crystal  symmetry  method  remark  magnetization [T]
NdDyAs8Ru18  #140  ML-r2SCAN  4f moments left out  0.026